Machine-learning estimates, not calculations

With ML-estimated HSE06, we obtain for an interstitial sodium atom paired with carbon substituting for hafnium in m-HfO₂ (remark: shallow levels aren't counted) a (+2/+1) defect level above the top of the valence band of 0.57 eV.